Q: What does ML-r²SCAN give for Si5Te7P7Ir10 [#1] (absolute temperature 300 K)?
A: The lattice thermal conductivity κl in the absence of isotopic disorder is 16.3 W/mK.

Q: What does ML-r2SCAN+rVV10 give for the iron indium telluride FeIn2Te4 [#82] (absolute temperature 300 K)?
A: The lattice thermal conductivity κl in the absence of isotopic disorder is 3.2 W/mK.

Task: estimate the ML-r2SCAN+rVV10 result for MnCu3TeI5 [#38] (temperature: 300).
Answer: κL (avg., isotopically pure, 300 K, r2SCAN-BTE) 0.83 W/mK

Task: estimate the ML-r²SCAN result for the strontium niobium molybdenum oxide Sr2NbMoO6 [#225] (absolute temperature 300 K).
Answer: lattice thermal conductivity κl in the absence of isotopic disorder 6.1 W/mK

Q: What does ML-r2SCAN+rVV10 give for ZnMnCsGeSe4 [#15] (absolute temperature 300 K)?
A: The lattice thermal conductivity κl in the absence of isotopic disorder is 0.54 W/mK.

Q: What does ML-r2SCAN+U give for the rubidium strontium cobalt fluoride Rb4Sr2Co7F22 [#59] (absolute temperature 300 K)?
A: The lattice thermal conductivity κl in the absence of isotopic disorder is 1.29 W/mK.

Q: What does ML-r²SCAN give for TlAg2AsS4 [Ama2] (temperature: 300)?
A: The κL (avg., isotopically pure, 300 K, r2SCAN-BTE) is 0.283 W/mK.

Q: What does ML-r²SCAN give for TiZr3Ca4Te4O24 [#119]?
A: The κL (avg., isotopically pure, 300 K, r2SCAN-BTE) is 3.8 W/mK.

Q: What does ML-r2SCAN+rVV10 give for KAsP [I212121]?
A: The κL (avg., isotopically pure, 300 K, r2SCAN-BTE) is 0.86 W/mK.

Q: What does ML-r²SCAN give for Cu3Cr12GdLa2S24 [#4] (temperature: 300)?
A: The κL (avg., isotopically pure, 300 K, r2SCAN-BTE) is 2.14 W/mK.

Task: estimate the ML-r2SCAN+U result for the calcium niobium tungsten oxide Ca2NbWO6 [#14] (absolute temperature 300 K).
Answer: lattice thermal conductivity κl in the absence of isotopic disorder 5.6 W/mK

Q: What does ML-r²SCAN give for the lutetium magnesium oxide Lu2Mg3O6 [#36] (absolute temperature 300 K)?
A: The lattice thermal conductivity κl in the absence of isotopic disorder is 5.0 W/mK.